Surrogate-model predictions

Formula; Symmetry; System; Functional; Remark; Result
rhombohedral LaAlO3; R-3c; Fe on La's site next to Ti on La's site; ML-estimated HSE; -; association energy (positive = bound) for neutral defects 1 eV
C; Fd-3m; interstitial Co next to interstitial Mn; ML-HSE; -; association energy (positive = bound) for Co_i[0] + Mn_i[1+] → (Co_i-Mn_i)[1+] 1.81 eV
hexagonal La2O3; P-3m1; Si on La's site next to interstitial Cl; ML-estimated HSE; -; association energy (positive = bound) for Si_La[1+] + Cl_i[0] → (Si_La-Cl_i)[1+] 0.75 eV
θ-aluminum(III) oxide; -; interstitial Cu diffusion, q = +2; ML-predicted r²SCAN; -; migration barrier 0.32 eV
Y2O3; Ia-3; P migration by the interstitial mechanism, bixbyite, charge +5; ML-r²SCAN; -; migration barrier 2.79 eV
beta-trisilicon tetranitride; -; complex of a Sn substitutional on Si and a Mg substitutional on Si (Sn_Si–Mg_Si); ML-predicted HSE; -; association energy (positive = bound) for Mg_Si[1−] + Sn_Si[0] → (Mg_Si-Sn_Si)[1−] 0.04 eV
bixbyite diindium trioxide; Ia-3, no. 206; complex of a Zr substitutional on In and an Y substitutional on In (Zr_In–Y_In); estimated HSE; -; association energy (positive = bound) for neutral defects 0.07 eV
rutile titanium(IV) oxide; -; Fe–vacancy pair moving on the Ti sublattice, q = 0; ML-predicted r²SCAN; -; migration barrier 1.86 eV
zircon (ZrSiO4); -; complex of a La substitutional on Si and a Hf substitutional on Si (La_Si–Hf_Si); surrogate HSE; shallow levels aren't counted; charge-state transition level (0/1+) referenced to the VBM 1 eV
wurtzite beryllium monoxide; P6_3mc, no. 186; complex of a Cl interstitial defect and a C substitutional on O (Cl_i–C_O); surrogate HSE; shallow levels aren't counted; charge-state transition level (0/1+) referenced to the VBM 3.41 eV
diamond-cubic germanium; -; complex of a vacancy and substitutional Nb (V_Ge–Nb_Ge); ML-estimated HSE; -; association energy (positive = bound) for Nb_Ge[1+] + V_Ge[1−] → (Nb_Ge-V_Ge)[0] 1.49 eV
c-boron nitride; -; complex of a F interstitial defect and a Sn substitutional on B (F_i–Sn_B); estimated HSE; -; association energy (positive = bound) for n-type limit, E_F = E_c 0.66 eV